1. SnF4 (P21/c): ML-r2SCAN+rVV10 effective mass of electrons 0.57 m_0
2. amorphous As9Te25Se66 (at.%): ML-r2SCAN+rVV10 (remark: a learned potential made the glass) density 4.74 g/cm³